ML estimates for possibly hypothetical materials (not first-principles results):

ML-r²SCAN gives LuHgIn (P-62m) a bulk modulus of 73 GPa.
ML-r2SCAN+rVV10 predicts that a Pna2_1 MgGeN2(010)/I-42d CuGaSe2(110) stack has an interface dipole potential step ΔV of -0.67 eV.
ML-r2SCAN+rVV10 and r2SCAN predicts that CaGa2S4 (Cccm) has an IR intensity of the most intense mode of 680 km/mol.
ML-r2SCAN+rVV10 shifted to the HSE06 gap gives K14H8N2O8 (P-1) a photovoltaic efficiency limit of a 0.5 μm film from direct optical transitions of 0.1 %.
ML-r2SCAN with HSE06's shift gives amorphous Ti80Cr20 oxide (remark: a learned potential made the glass; this method failed a lab check) a n at 633 nm of 2.349.
ML-r2SCAN with HSE06 band edges gives Li on Hg's site in HgBeSe2 (I-42d) (in the growth that favours it most) (remark: further charges may be stable) a formation energy at the VBM for charge state 0 of 0.87 eV.
ML-HSE predicts that Rb4BeBi2 (R-3m) has a predicted SOC-corrected band gap of 0.62 eV.
ML-r2SCAN+rVV10 gives Na5Np3NiRh2S12 (P-1) (300 K) a constant-volume volumetric heat capacity ρc_v of 1.84 MJ/(m³ K).